{"compound": "PbFCl-type NdOCl", "system": "Nd-site Zr", "method": "ML-r²SCAN with HSE06 band edges", "remark": "further charges may be stable; 4f levels left out", "(1+/0) thermodynamic transition level above the valence band edge [eV]": 4.56}
{"compound": "Zn2OS", "space_group": "I-42d", "system": "S-site N", "method": "ML-r²SCAN with HSE06 band edges", "remark": "further charges may be stable", "(1+/0) thermodynamic transition level above the valence band edge [eV]": 0.56}
{"compound": "C17H17ClN2O", "space_group": "P-1", "system": "missing O atom", "method": "ML-r²SCAN with HSE06 band edges", "remark": "further charges may be stable", "(1+/0) thermodynamic transition level above the valence band edge [eV]": 0.77}
{"compound": "Zn4Ga2O7", "space_group": "P6_3/mmc", "system": "interstitial Cu", "method": "ML-r²SCAN with HSE06 band edges", "remark": "further charges may be stable", "(1+/0) thermodynamic transition level above the valence band edge [eV]": 2.88}